Q: What does ML-r2SCAN give for tetragonal La₄ZnGa₂Pd (P4/mmm)?
A: The colour CIELAB (L*) is 82.

Task: estimate the ML-r2SCAN result for orthorhombic LaMgGa₂ (Pnma).
Answer: colour CIELAB (L*) 77

Q: What does ML-r2SCAN give for trigonal Ba₆Rh₂Ag (P-31m)?
A: The colour CIELAB (L*) is 72.

Q: What does ML-r2SCAN give for rhombohedral ScTiNbInC (R-3m)?
A: The colour CIELAB (L*) is 76.

Task: estimate the ML-r2SCAN+rVV10 result for rhombohedral Mg₄S₃ (R-3m).
Answer: colour CIELAB (L*) 50

Task: estimate the ML-r2SCAN result for SrPtAgGe2 (I-4m2).
Answer: colour CIELAB (L*) 70

Task: estimate the ML-r2SCAN result for tetragonal Ti₂Ni₂Cu₂InSn (P-4m2).
Answer: colour CIELAB (L*) 72

Task: estimate the ML-r2SCAN+rVV10 result for Y5Ru2Te2 (Cmce).
Answer: colour CIELAB (L*) 73